Estimated by a model fitted to DFT

F-43m InP(110) on F-43m LiZnN(110) by ML-r2SCAN+rVV10 -> work of separation 0.98 J m⁻²
hexagonal ZrNi3 (0001) on β-Li3Sb (111) by ML-r2SCAN+rVV10 (remark: this method failed a lab check: work of separation) -> work of separation 1.6 J m⁻²